ML-r2SCAN predicts that orthorhombic Ni2 Si1 Ta1 (Pmc2₁) has a plasma energy ħω_p of 2.62 eV.
ML-r2SCAN gives orthorhombic Nb36 Pt1 Si23 (Pmm2) a plasma energy ħω_p of 2.25 eV.
ML-r2SCAN gives V_{Se}⁰ in tetragonal ordered CdTe₀.₅Se₀.₅ (I4̄2d) (Se-rich) an E_f of 3.00 eV.
ML-r2SCAN predicts that TiBe in contact with a-HfO₂, with 2 O/nm² at the interface (remark: a learned potential made the glass; this method failed a lab check) has an effective work function (EWF) of 3.65 eV.
ML-r²SCAN+rVV10 gives Fm-3m HfC(100) on P21/c Sr2B2O5(001) (remark: this method failed a lab check) a work of separation of 0.94 J/m^2.
ML-r²SCAN+rVV10 gives the (101) surface of Mg2Cd2TeS3 (C2) an ionization energy of 6.20 eV.
ML-r2SCAN gives Cr as a dilute alloying solute in bct In a solution energy referenced to the solute's elemental chemical potential of 0.83 eV.
an ML model of a learned potential predicts that amorphous Ge14Ga32S54 has a dens. of 3.46 g cm⁻³.
ML-r²SCAN+rVV10 with HSE06 band edges predicts that Y₂SiO₅ (201̄) [C2/c] on top of MgGeAs₂ (110) [I4̄2d] has a VBO (Y₂SiO₅ relative to MgGeAs₂) of -3.34 eV.
ML-r2SCAN predicts that triclinic S2 Sb1 Te1 (P1) has a r2SCAN-calculated ε_inf of 9.6.
ML-r²SCANh predicts that tetragonal Cl1 Lu1 O4 Sb2 (P4/mmm) has a predicted bandgap of 1.93 eV.
ML-r2SCAN gives monoclinic Ga6 O6 Se6 W1 (Pc) an ion-clamped dielectric constant of 5.27.